Machine-learning estimates, not calculations

baddeleyite-type HfO2, nearest-neighbor pair of a Li_i interstitial and an extra, interstitial Fe atom
functional: ML-HSE06
binding energy (positive if they attract) (Fe_i(+2) + Li_i(+1) → Fe_i–Li_i(+3)): -0.23 eV